Surrogate-model predictions

When MnSb(10-10) [P6_3/mmc]/Al(110) [Fm-3m] is calculated with ML-predicted r²SCAN+rVV10, the ideal work of separation (W_sep) is 1.7 J/m2. When HfH2(101) [I4/mmm]/K2PtCl4(201) [P4/mmm] is calculated with ML-predicted r²SCAN+rVV10 (remark: this method failed a lab check: work of separation), the ideal work of separation (W_sep) is 0.4 J/m2. We ran ML-predicted r²SCAN+rVV10 on SrSn2As2(0001) [R-3m]/SrPd2(111) [Fd-3m] and found that its ideal work of separation (W_sep) is 1.3 J/m2. We ran ML-predicted r²SCAN+rVV10 on CuInS2(110) [I-42d]/ZnGeP2(110) [I-42d] and found that its ideal work of separation (W_sep) is 1.7 J/m2. We ran ML-predicted r²SCAN+rVV10 on CoGe2(110) [Cmce]/CuMnAs(100) [P4/nmm] and found that its ideal work of separation (W_sep) is 2.6 J/m2. We ran ML-predicted r²SCAN+rVV10 on Tl2O(0001) [R-3m]/SrZn2P2(0001) [P-3m1] and found that its ideal work of separation (W_sep) is 0.5 J/m2.